Surrogate-model predictions

Q: What does estimated r2SCAN+rVV10 give for Zr3Te (110) deposited on NbAu2 (11-20)?
A: The separation work is 4.05 J m⁻².

Q: What does estimated r2SCAN+rVV10 give for P6/mmm LaZn5(10-10) on P6/mmm TaB2(0001)?
A: The separation work is 3.57 J m⁻².

Q: What does estimated r2SCAN+rVV10 give for HfSi2 (010) deposited on Li (110)?
A: The separation work is 2.36 J m⁻².

Q: What does estimated r2SCAN+rVV10 give for CaAg (010) deposited on CaZn2As2 (0001) (remark: this method failed a lab check: work of separation)?
A: The separation work is 1.23 J m⁻².

Q: What does estimated r2SCAN+rVV10 give for PtSe2 (0001) deposited on LuPd (111)?
A: The separation work is 1.88 J m⁻².

Task: estimate the estimated r2SCAN+rVV10 result for YB12 (110) deposited on AlInAs2 (100) [zincblende (110)] (remark: this method failed a lab check: work of separation).
Answer: separation work 1.92 J m⁻²

Task: estimate the estimated r2SCAN+rVV10 result for P21212 Pd7Se4(110) on Pnma IrSi(101).
Answer: separation work 2.56 J m⁻²

Q: What does estimated r2SCAN+rVV10 give for BaAg2 (112) deposited on FeAl3Si2 (110)?
A: The separation work is 1.73 J m⁻².

Task: estimate the estimated r2SCAN+rVV10 result for I-42d CaGeN2(110) on Pnma Ca2Ge(001).
Answer: separation work 1.32 J m⁻²

Task: estimate the estimated r2SCAN+rVV10 result for TaNi3 (010) deposited on NiAl (111).
Answer: separation work 4.29 J m⁻²

Q: What does estimated r2SCAN+rVV10 give for HoS (100) deposited on NaErS2 (10-14) (remark: this method failed a lab check: work of separation)?
A: The separation work is 1.46 J m⁻².

Task: estimate the estimated r2SCAN+rVV10 result for the Pb (111)–tetragonal zirconia-type ZrO2 (001) interface (remark: this method failed a lab check: a work of adhesion's change between two substrates).
Answer: ideal work of separation (W_sep) 0.44 J m⁻²

Q: What does estimated r2SCAN+rVV10 give for Pm-3m VRh3(111) on P63/mmc LiO(0001) (remark: this method failed a lab check: work of separation)?
A: The separation work is 1.1 J m⁻².

Q: What does estimated r2SCAN+rVV10 give for trigonal La2O3 (0001) deposited on Cu2MgSiSe4 (010)?
A: The separation work is 0.74 J m⁻².

Task: estimate the estimated r2SCAN+rVV10 result for BaPd (010) deposited on Pt (110).
Answer: separation work 2.48 J m⁻²

Q: What does estimated r2SCAN+rVV10 give for AlTi4N3 (0001) deposited on Ti3Ge (101)?
A: The separation work is 4.09 J m⁻².